Task: estimate the ML-HSE06 with spin–orbit coupling result for the interface of AlAs0.3125Sb0.6875 with AlSb, strained to AlSb (110) (remark: this method failed a lab check).
Answer: valence band discontinuity ΔE_v (positive if higher in AlAs0.3125Sb0.6875) -0.1 eV

Task: estimate the ML-HSE06 with spin–orbit coupling result for the interface of In0.6875Al0.3125As0.5P0.5 with Al0.5Ga0.5As0.75Sb0.25, strained to InP (001) (remark: this method failed a lab check).
Answer: valence band discontinuity ΔE_v (positive if higher in In0.6875Al0.3125As0.5P0.5) -0.4 eV

Q: What does ML-HSE06 with spin–orbit coupling give for the interface of In0.3125Al0.4375Ga0.25N with ZnO, strained to Mg0.375Zn0.625O (0001) (remark: this method failed a lab check)?
A: The valence band discontinuity ΔE_v (positive if higher in In0.3125Al0.4375Ga0.25N) is 0.0 eV.

Task: estimate the ML-HSE06 with spin–orbit coupling result for the interface of Ge with GaAs0.5625P0.4375, strained to GaAs (001) (remark: this method failed a lab check).
Answer: valence band discontinuity ΔE_v (positive if higher in Ge) 0.7 eV

Task: estimate the ML-HSE06 with spin–orbit coupling result for the interface of In0.8125Ga0.1875As0.6875P0.3125 with In0.25Ga0.75As0.5Sb0.5, strained to GaAs (001) (remark: this method failed a lab check).
Answer: valence band discontinuity ΔE_v (positive if higher in In0.8125Ga0.1875As0.6875P0.3125) -0.6 eV

Q: What does ML-HSE06 with spin–orbit coupling give for Si/GaAs on Ge(110) (remark: this method failed a lab check)?
A: The valence band discontinuity ΔE_v (positive if higher in Si) is -0.1 eV.

Q: What does ML-HSE06 with spin–orbit coupling give for the interface of Hg0.125Mg0.875S with In0.25Al0.75P, strained to InP (110) (remark: this method failed a lab check)?
A: The valence band discontinuity ΔE_v (positive if higher in Hg0.125Mg0.875S) is -1.3 eV.

Q: What does ML-HSE06 with spin–orbit coupling give for In0.5Ga0.5As/In0.625Al0.375As on GaAs(001) (remark: this method failed a lab check)?
A: The valence band discontinuity ΔE_v (positive if higher in In0.5Ga0.5As) is 0.2 eV.

Task: estimate the ML-HSE06 with spin–orbit coupling result for the interface of In0.25Al0.75As0.8125Sb0.1875 with Cd0.125Mg0.875Se0.9375Te0.0625, strained to InP (001) (remark: this method failed a lab check).
Answer: valence band discontinuity ΔE_v (positive if higher in In0.25Al0.75As0.8125Sb0.1875) 1.4 eV

Q: What does ML-HSE06 with spin–orbit coupling give for the interface of Ge0.875Sn0.125 with Si0.34375Ge0.5625Sn0.09375, strained to Si0.25Ge0.75 (001) (remark: this method failed a lab check)?
A: The valence band discontinuity ΔE_v (positive if higher in Ge0.875Sn0.125) is 0.4 eV.

Task: estimate the ML-HSE06 with spin–orbit coupling result for the interface of In0.25Al0.1875Ga0.5625P with GaSb, strained to InP (110) (remark: this method failed a lab check).
Answer: valence band discontinuity ΔE_v (positive if higher in In0.25Al0.1875Ga0.5625P) -1.2 eV

Task: estimate the ML-HSE06 with spin–orbit coupling result for the interface of Hg0.4375Cd0.25Mg0.3125Te with Hg0.5Cd0.5Te, strained to CdTe (110) (remark: this method failed a lab check).
Answer: valence band discontinuity ΔE_v (positive if higher in Hg0.4375Cd0.25Mg0.3125Te) -0.2 eV

Task: estimate the ML-HSE06 with spin–orbit coupling result for the interface of Al0.4375Ga0.5625As with In0.4375Al0.5625As, strained to InP (001) (remark: this method failed a lab check).
Answer: valence band discontinuity ΔE_v (positive if higher in Al0.4375Ga0.5625As) 0.2 eV

Task: estimate the ML-HSE06 with spin–orbit coupling result for Al0.1875Ga0.8125As/Zn0.25Cd0.125Mg0.625Se on InP(001) (remark: this method failed a lab check).
Answer: valence band discontinuity ΔE_v (positive if higher in Al0.1875Ga0.8125As) 1.5 eV

Task: estimate the ML-HSE06 with spin–orbit coupling result for the interface of AlP0.25Sb0.75 with In0.625Ga0.375As0.5Sb0.5, strained to InP (001) (remark: this method failed a lab check).
Answer: valence band discontinuity ΔE_v (positive if higher in AlP0.25Sb0.75) -0.4 eV

Task: estimate the ML-HSE06 with spin–orbit coupling result for the interface of InP with Al0.75Ga0.25As, strained to Al0.0625Ga0.9375As0.4375P0.5625 (001) (remark: this method failed a lab check).
Answer: valence band discontinuity ΔE_v (positive if higher in InP) 0.1 eV